Sb<sub>2</sub>O<sub>5</sub> (Pbam, #55) by ML-r²SCAN, quasi-harmonic to first order => r²SCAN orientation-averaged coefficient of linear thermal expansion at 300 K 4 ppm/K
Ni<sub>3</sub>Pb (Cmcm, #63) by ML-r2SCAN => average linear thermal expansion coefficient at 300 K 16 ppm/K
Nb<sub>5</sub>V<sub>7</sub>MoS<sub>18</sub> (P-3m1, #164) by ML-r2SCAN => average linear thermal expansion coefficient at 300 K 9 ppm/K
YCrAgAsS<sub>3</sub> (P1, #1) by ML-r²SCAN+rVV10, quasi-harmonic to first order => r²SCAN orientation-averaged coefficient of linear thermal expansion at 300 K 11 ppm/K